These calculated values have been blurred a little, so none is exact

{"formula": "zinc blende gallium(III) phosphide", "sg": "F-43m, cubic", "case": "silicon substituting for gallium complexed with silicon substituting for gallium (SiGa–SiGa)", "xc": "approximate HSE06 hybrid DFT", "E(+/0) - E_VBM [eV]": 2.06}
{"formula": "cubic diamond (carbon)", "case": "germanium substitutional complexed with a native carbon interstitial (Ge(C)–C(i))", "xc": "approximate HSE06 hybrid DFT", "E(+/0) - E_VBM [eV]": 1.48}